Output of a DFT surrogate for materials that may not exist (not simulated directly):

When the palladium indium fluoride Pd<sub>2</sub>InF<sub>7</sub> (space group P2/m) is calculated with ML-DFT-HSE06, the predicted VBM–CBM gap is 3.2 eV.
We ran ML-r2SCAN+rVV10 on monolayer MoSSe (Se side down) on RhTe2 and found that its unrelaxed W<sub>sep</sub> is 0.3 J/m^2.
We ran ML-r2SCAN+rVV10 on amorphous 44.8TiO<sub>2</sub>–21Y<sub>2</sub>O<sub>3</sub>–18.9Ta<sub>2</sub>O<sub>5</sub>–15.4ZrO<sub>2</sub> (mol%) (remark: a learned potential made the glass) and found that its E is 115 GPa.
When the ZnS<sub>1−x</sub>Te<sub>x</sub> (x = 0.125)/ZnS heterojunction grown on InP(001) is calculated with ML-HSE06+SOC (remark: this method failed a lab check), the CBM of ZnS relative to ZnS<sub>0.875</sub>Te<sub>0.125</sub> is 0.0 eV.
When CdAlSbS (space group R3m) is calculated with ML-HSEsol (remark: without LO-TO splitting), the maximum zone-center phonon frequency (no LO-TO splitting) is 413 cm⁻¹.
We ran ML-r2SCAN+rVV10 with HSE06 band edges on TbHg (111) on a BeTe (110) substrate (remark: this method failed a lab check; 4f levels left out) and found that its E<sub>c</sub> − E<sub>F</sub> at the interface is 1.1 eV.
We ran ML-DFT-r2SCAN on Na9 Nd2 Sb3 Sm1 (space group F-43m, cubic) and found that its ΔH<sub>f</sub> is -0.4 eV/atom.
When the mercury molybdenum oxide HgMo<sub>2</sub>O<sub>7</sub> (space group Cmc2<sub>1</sub>) is calculated with ML-DFT-r2SCAN, the static dielectric constant κ is 28.
We ran ML-DFT-HSE06 on CaCoTi(PO<sub>4</sub>)<sub>3</sub> (space group R3c) and found that its predicted VBM–CBM gap is 2.9 eV.
When the β-Al<sub>0.25</sub>In<sub>0.25</sub>Ga<sub>1.5</sub>O<sub>3</sub>/β-(Al<sub>x</sub>Ga<sub>1−x</sub>)<sub>2</sub>O<sub>3</sub> (x = 0.625) heterojunction grown on β-AlIn<sub>0.25</sub>Ga<sub>0.75</sub>O<sub>3</sub>(−201) is calculated with an ML model of a dielectric-dependent hybrid+SOC (remark: this method failed a lab check), the VBM of β-Al<sub>0.25</sub>In<sub>0.25</sub>Ga<sub>1.5</sub>O<sub>3</sub> relative to β-Al<sub>1.25</sub>Ga<sub>0.75</sub>O<sub>3</sub> is 0.4 eV.
We ran ML-DFT-HSE06 on ordered CsSnSe<sub>1.5</sub>S<sub>1.5</sub> (space group C2/c) and found that its predicted VBM–CBM gap is 2.5 eV.
When Bi solute in hcp Co at 400 K is calculated with ML-DFT-r2SCAN, the grain boundary segregation free energy is -1.0 eV.
We ran ML-r2SCAN+rVV10 on a-La<sub>89</sub>N<sub>5</sub>O<sub>6</sub> (ρ = 2.475 g/cm³) (remark: a learned potential made the glass) and found that its E is 44 GPa.
When cuspidine-type La<sub>4</sub>Ga<sub>2</sub>O<sub>9</sub> is calculated with ML-r2SCANh, the static dielectric constant κ is 16.
We ran ML-DFT-r2SCAN on the scandium silver selenide Sc<sub>2</sub>AgSe (space group P6<sub>3</sub>/mmc) and found that its shear modulus is 29 GPa.
When crystalline V<sub>3</sub>Mo on a HfSiO<sub>4</sub> substrate, interfacial oxygen 4.5 nm⁻² is calculated with ML-DFT-r2SCAN (remark: a learned potential made the glass), the rigid work of separation is 1.9 J/m^2.
When crystalline Ru<sub>3</sub>Ir on a HfO<sub>2</sub> substrate is calculated with ML-DFT-r2SCAN (remark: a learned potential made the glass; this method failed a lab check), the effective workfunction Φ<sub>eff</sub> is 4.7 eV.
We ran ML-DFT-r2SCAN on lanthanum hafnium oxide (space group Cmc2<sub>1</sub>) (remark: without LO-TO splitting) and found that its maximum zone-center phonon frequency (no LO-TO splitting) is 774 cm⁻¹.
When amorphous Zr52Al26Hf19La3 oxynitride with 38% N is calculated with ML-DFT-r2SCAN (remark: a learned potential made the glass), the ε<sub>s</sub> is 23.
When the scandium ruthenium telluride Sc<sub>13</sub>Ru<sub>9</sub>Te<sub>3</sub> (space group Pmmn) is calculated with ML-DFT-r2SCAN, the compression modulus is 101 GPa.
When the (010) surface of Hg(OCs)F (space group P21/c) (from the bulk band edges) is calculated with ML-DFT-HSE06, the VBM depth below vacuum is 5.4 eV.
We ran ML-DFT-HSE06 on the titanium osmium germanide Ti<sub>2</sub>Os<sub>3</sub>Ge (space group P-3m1) and found that its predicted VBM–CBM gap is 0.3 eV.
When the β-AlIn<sub>x</sub>Ga<sub>1−x</sub>O<sub>3</sub> (x = 0.25)/β-(Al<sub>x</sub>In<sub>1−x</sub>)<sub>2</sub>O<sub>3</sub> (x = 0.75) heterojunction grown on β-AlGaO<sub>3</sub>(−201) is calculated with an ML model of a dielectric-dependent hybrid+SOC (remark: this method failed a lab check), the VBM of β-AlIn<sub>0.25</sub>Ga<sub>0.75</sub>O<sub>3</sub> relative to β-Al<sub>1.5</sub>In<sub>0.5</sub>O<sub>3</sub> is 0.0 eV.
When the (1 5 0) face of CuZn<sub>13</sub> intermetallic (space group Cmcm) is calculated with ML-DFT-r2SCAN, the surface energy per unit area is 0.9 J/m^2.
We ran ML-DFT-r2SCAN on an isolated Al impurity in hafnium (space group P6<sub>3</sub>/mmc) and found that its solution energy relative to the elemental solute is -0.6 eV.
We ran ML-DFT-r2SCAN on crystalline VW on a HfO<sub>2</sub> substrate (remark: a learned potential made the glass) and found that its rigid work of separation is 3.2 J/m^2.
When the interface between ScAs and O-terminated diamond (111) is calculated with ML-r2SCAN with HSE06 band edges (remark: this method failed a lab check), the E<sub>c</sub> − E<sub>F</sub> at the interface is 3.9 eV.
When Pt (110)/monolayer arsenene is calculated with ML-r2SCAN+rVV10, the unrelaxed W<sub>sep</sub> is 2.7 J/m^2.
When F-43m ZnS(100) on Fm-3m NaBr(100) is calculated with ML-r2SCAN+rVV10 with HSE06 band edges, the VBM of ZnS relative to NaBr is 1.5 eV.
We ran ML-r2SCAN+U on Sr2MnO3 (space group C2/m) and found that its compression modulus is 107 GPa.
When MgAg2Ga (space group Fm-3m) is calculated with ML-DFT-r2SCAN, the ΔH<sub>f</sub> is -0.1 eV/atom.
When the (1 0 3) face of Na<sub>3</sub>Ni<sub>2</sub>SbO<sub>6</sub> (space group Fddd) is calculated with ML-DFT-r2SCAN, the VBM depth below vacuum is 4.3 eV.